At the ML-r²SCAN+rVV10 level, the aluminum nitride (11-20) (P63mc)/aluminum fluoride (11-20) (R-3c) interface (remark: this method failed a lab check) shows a work of separation of 1.89 J/m².
At the ML-r²SCAN+rVV10 level, the indium monoselenide (0001) (P63/mmc)/BaAu2P4(011) (Fddd) interface (remark: this method failed a lab check) shows a work of separation of 0.29 J/m².